## TaRbF6 (102) (space group P4_2/mcm)
ML-r²SCAN results
ionization energy: 9.7 eV

## amorphous Si85Te15 oxide
ML-r2SCAN with HSE06's shift results
remark: a learned potential made the glass; this method failed a lab check
predicted Tauc gap: 4.7 eV